A fitted model's guesses for real and hypothetical materials.

YIn5N6 (C2/m, No. 12), (111)-oriented surface, from the bulk band edges | ML-DFT-HSE06 | ionisation energy 4.96 eV
SmY4Mg2TaPd8 (P-3m1, No. 164) | ML-DFT-r2SCAN (remark: 4f levels left out) | estimated energy band gap 0.00 eV
PdWO4 (C2/c, No. 15) | ML-r2SCAN+rVV10 | shear modulus G 20.2 GPa
amorphous Ta0.96Hf0.04Ox | ML-r2SCAN+rVV10 (remark: a learned potential made the glass) | density (d) 7.56 g/cm³